Surrogate-model predictions

ML-estimated HSE run on alpha-Al2O3 (space group R-3c), Li on Al's site next to interstitial C finished: binding energy for Li_Al⁻² + Cᵢ⁺² ⇌ (Li_Al-Cᵢ)⁰ (energy released on pairing) = 2.94 eV
estimated HSE run on monoclinic ZrO2 (space group P21/c), Al on Zr's site next to W on Zr's site finished: binding energy for Al_Zr⁻¹ + W_Zr⁰ ⇌ (Al_Zr-W_Zr)⁻¹ (energy released on pairing) = 0.11 eV
ML-predicted HSE run on monoclinic hafnium oxide (space group P2₁/c, monoclinic), As_Hf–In_Hf pair finished: binding energy for Fermi level in the middle of the gap (energy released on pairing) = 0.43 eV
ML-estimated HSE run on 3C-silicon carbide (space group F4̄3m, cubic), Cl_C–Hᵢ pair finished: binding energy for Cl_C⁺¹ + Hᵢ⁺¹ ⇌ (Cl_C-Hᵢ)⁺² (energy released on pairing) = 1.89 eV
ML-predicted HSE run on wurtzite gallium nitride, Li_Ga–Sn_Ga pair finished: binding energy for neutral defects (energy released on pairing) = 3.23 eV
estimated HSE run on hexagonal boron nitride, Hᵢ–Kᵢ pair finished: binding energy for Fermi level at the conduction band minimum (energy released on pairing) = 1.27 eV
ML-estimated HSE run on wurtzite ZnO (space group P63mc), Ta on Zn's site next to a vacancy of Zn finished: binding energy for Ta_Zn⁺³ + Va_Zn⁻² ⇌ (Ta_Zn-Va_Zn)⁺¹ (energy released on pairing) = 3.2 eV
estimated HSE run on alpha-quartz silica, Ga_Si–I_O pair finished: binding energy for Fermi level at the conduction band minimum (energy released on pairing) = 0.88 eV
ML-estimated HSE run on zinc-blende GaP (space group F-43m), Hf on Ga's site next to Sr on Ga's site finished: binding energy for Hf_Ga⁺¹ + Sr_Ga⁻¹ ⇌ (Hf_Ga-Sr_Ga)⁰ (energy released on pairing) = 0.38 eV
ML-predicted HSE run on diamond cubic Si (space group Fd-3m), Cl on Si's site next to interstitial O finished: binding energy for Cl_Si⁺² + Oᵢ⁰ ⇌ (Cl_Si-Oᵢ)⁺² (energy released on pairing) = 0.64 eV
surrogate HSE run on CuAu-I ordered InGaAs₂, Al_Ga–Se_As pair, ordered alloy phase finished: binding energy for Al_Ga⁰ + Se_As⁺¹ ⇌ (Al_Ga-Se_As)⁺¹ (energy released on pairing) = 0.02 eV
ML-HSE run on diamond-cubic germanium (space group Fd3̄m, cubic), S_Ge–Oᵢ pair finished: binding energy for neutral defects (energy released on pairing) = 0.62 eV
surrogate HSE run on antiferrodistortive strontium titanate, Mg_Sr–Si_Ti pair finished: binding energy for neutral defects (energy released on pairing) = -0.06 eV
ML-HSE run on IGZO (space group P2/m, monoclinic), Li_Zn–Sn_Zn pair, ordered alloy phase finished: binding energy for Fermi level in the middle of the gap (energy released on pairing) = 0.85 eV
estimated HSE run on wurtzite aluminum nitride (space group P6₃mc, hexagonal), I_N–Sc_Al pair finished: binding energy for Fermi level in the middle of the gap (energy released on pairing) = 0.24 eV
ML-estimated HSE run on α-SnO (space group P4/nmm), F on O's site next to Mg on Sn's site finished: binding energy for F_O⁺¹ + Mg_Sn⁰ ⇌ (F_O-Mg_Sn)⁺¹ (energy released on pairing) = 0.22 eV
ML-predicted HSE run on zinc-blende ZnS (space group F4̄3m, cubic), Na_Zn–Ta_Zn pair finished: binding energy for Na_Zn⁻¹ + Ta_Zn⁰ ⇌ (Na_Zn-Ta_Zn)⁻¹ (energy released on pairing) = 0.12 eV
ML-estimated HSE run on bixbyite indium oxide (space group Ia3̄, cubic), Li_In–Hᵢ pair finished: binding energy for Li_In⁰ + Hᵢ⁺¹ ⇌ (Li_In-Hᵢ)⁺¹ (energy released on pairing) = 0.89 eV
ML-HSE run on cubic yttrium oxide (space group Ia3̄, cubic), F_O–Sn_Y pair finished: binding energy for F_O⁻¹ + Sn_Y⁻¹ ⇌ (F_O-Sn_Y)⁻² (energy released on pairing) = 0.87 eV
estimated HSE run on zinc-blende gallium arsenide (space group F4̄3m, cubic), Si_As–Feᵢ pair finished: binding energy for Si_As⁻¹ + Feᵢ⁰ ⇌ (Si_As-Feᵢ)⁻¹ (energy released on pairing) = 0.15 eV
ML-HSE run on rhombohedral LaAlO3 (space group R-3c), Nb on La's site next to S on O's site finished: binding energy for Nb_La⁻¹ + S_O⁰ ⇌ (Nb_La-S_O)⁻¹ (energy released on pairing) = 0.8 eV